1. K3SrNbSe6(114) surface (I-4m2, no. 119), from the bulk band edges: ML-r²SCAN+rVV10 ionization energy 4.6 eV